# Approximate values from a learned model

When Zr6Mg2N in Fm-3m is calculated with ML-r2SCAN meta-GGA, the Im ε_inter at ħω = 0.75 eV is 49.4.